# A fitted model's guesses for possibly hypothetical materials

crystal & space group & system & functional & remark & result \\
\hline
Ti3Ga2N2 & P-3m1 & neutral N vacancy, N-rich & ML-r2SCAN meta-GGA & - & defect formation energy 3.68 eV \\
ScRh4ZnAl2 & P4/mmm & - & ML-r2SCAN meta-GGA & - & plasma frequency 4.12 eV \\
Cu2ZnGeTeS3 & Cm & Mn on Cu's site & an ML model of the study of a defect (r²SCAN, against HSE06's band edges) & further charges may be stable & defect's formation energy in mid-gap, under the growth that favours it 0.56 eV \\
Co2Li10Cs2S9 & #160 & - & ML-r2SCAN meta-GGA & - & hole mass 4.7 m_e \\
SrO & #136 & nitrogen on the oxygen site (N_O) & ML-HSE06 hybrid DFT & further charges may be stable & transition level above valence band (+1/0) 1.01 eV \\
film of cubic CuBr(110) on orthorhombic Sr3P4(100), fit 3 & - & - & ML-r²SCAN+rVV10 & this method failed a lab check & work of separation 0.92 J/m² \\
amorphous As49Zn34Te13Ge4 oxide & - & - & ML-r²SCAN+rVV10 & a learned potential made the glass & density 4.83 g/cm³ \\
film of cubic CdS(110) on orthorhombic Ag5SbS4(010) & - & - & ML-r²SCAN+rVV10 & this method failed a lab check & work of separation 0.59 J/m² \\
SnZrO4 & #30 & (110) surface plane & ML-r2SCAN meta-GGA & - & ionization potential 7.19 eV \\
a-SiTaOxNy (Si:Ta = 84:16, O:N = 67:33) & - & - & ML-r2SCAN meta-GGA & a learned potential made the glass & estimated gap with tail states 2.40 eV \\
Mn3Bi7Te15Pt8 & #143 & - & ML-r²SCAN+rVV10 & - & shear modulus 32.6 GPa \\
barium tetragermanate-type BaSi4O9 & #150 & chromium on the silicon site (Cr_Si), Δμ at the growth limit of lowest defect ΔHf & ML-r²SCAN with HSE06 band edges & further charges may be stable & formation energy with Fermi level in mid gap 0.82 eV \\
Hf3ScS6 & #12 & - & ML-r2SCAN meta-GGA & - & shear modulus 53 GPa \\
monoclinic TaON(11-1) on a monoclinic Ag2SiS3(001) substrate & - & - & ML-r²SCAN+rVV10 with HSE06 band edges & - & valence offset (film less substrate) -1.28 eV \\
InxAl1−xAs (x = 0.3125)/HgxMg1−xS (x = 0.25) interface, pseudomorphic on InP(110) & - & - & ML-HSE06 with spin–orbit coupling & this method failed a lab check & electron barrier from the first layer into the second -0.48 eV \\
monoclinic AlGa3N4(010) [wurtzite (11-20)] covered by fcc Cu(100) & - & - & ML-r²SCAN+rVV10 with HSE06 band edges & this method failed a lab check & electron barrier 1.60 eV \\
HfSrLi2F8 & #82 & vacant fluorine site (Va_F) & ML-r²SCAN with HSE06 band edges & further charges may be stable & transition level above valence band (0/-1) 8.52 eV \\
F-43m AlSb(110) on I4mm Pb2ZrTiO6(110) [perovskite (100)] & - & - & ML-r²SCAN+rVV10 & this method failed a lab check & work of separation 0.93 J/m² \\
Pb(001) on LiYF4(112) (scheelite structure) & - & - & ML-r²SCAN+rVV10 with HSE06 band edges & - & electron barrier 3.77 eV \\
Dy4Cu3MoO12 & P63/mmc & - & ML-r²SCAN+U & - & energy of formation -2.60 eV per atom \\
Ni(100) contact to 1L Bi2Te3 & - & - & ML-r²SCAN+rVV10 with HSE06 band edges & this method failed a lab check & electron barrier -0.61 eV \\
Sn17O18 & P-1 & - & ML-HSE06 hybrid DFT & - & estimated band gap 1.79 eV \\
InxGa1−xAs (x = 0.25)/InxGa1−xP (x = 0.6875) interface, pseudomorphic on GaAs(001) & - & - & ML-HSE06 with spin–orbit coupling & this method failed a lab check & hole barrier from the first layer into the second 0.50 eV \\
Ta/SiGe(100) & - & - & ML-r2SCAN meta-GGA & - & interface energy 0.32 J/m² \\